| crystal | space group | system | method | remark | result |
|---|---|---|---|---|---|
| CaAs$_{2}$Se$_{4}$ | C2/c, monoclinic | - | ML-DFT (r2SCAN) | - | effective mass (holes) 1.20 m_e |
| AgMg$_{2}$InTe$_{4}$ | I$\bar{4}$2m, tetragonal | at 300 K | ML-DFT (r2SCAN) | - | lattice thermal conductivity κ$_{l}$ in the absence of isotopic disorder 2.83 W m-1 K-1 |
| K$_{3}$PuScU$_{2}$Te$_{8}$ | Imm2, orthorhombic | - | ML-r2SCAN+rVV10 | - | estimated E$_{g}$ 0.00 eV |
| Ni3P | P4/nmm | (102) surface | ML-DFT-PBEsol | - | WF 4.92 eV |
| Bi24Zn11AlO36 | Pm | - | ML-r2SCAN0 | - | formation enthalpy -1.26 eV/atom |
| melt-quenched amorphous Ga$_{0.45}$Y$_{0.37}$Nb$_{0.18}$O$_{1.68}$ | - | - | ML-DFT (r2SCAN) | a learned potential made the glass | low-frequency dielectric constant 16.7 |
| (10$\bar{1}$0)-oriented Pt$_{8}$Ga surface | R$\bar{3}$, rhombohedral | - | ML-DFT (r2SCAN) | - | WF 5.34 eV |
| Li2SnO3 | C2/c | - | ML-DFT (r2SCAN) | - | CBM effective mass 0.45 m_e |
| crystalline Nb$_{3}$Mo/amorphous HfO$_{2}$ stack, with 4.5 O/nm² at the interface | - | - | ML-DFT (r2SCAN) | a learned potential made the glass | work of adhesion W$_{ad}$ for rigid separation 3.08 J/m2 |
| Cu$_{2}$ZnSiS$_{4}$(110) on top of LaYO$_{3}$(100) | - | - | ML-r2SCAN+rVV10 with HSE06 band edges | - | VBM of Cu$_{2}$ZnSiS$_{4}$ relative to LaYO$_{3}$ 1.75 eV |
| Mg$_{2}$GeO$_{4}$(111) on top of MgF$_{2}$(101) | - | - | ML-r2SCAN+rVV10 with HSE06 band edges | - | VBM of Mg$_{2}$GeO$_{4}$ relative to MgF$_{2}$ 2.45 eV |
| AgInO$_{2}$(01$\bar{1}$2) on top of hexagonal CdS(10$\bar{1}$0) | - | - | ML-r2SCAN+rVV10 with HSE06 band edges | - | VBM of AgInO$_{2}$ relative to CdS 0.10 eV |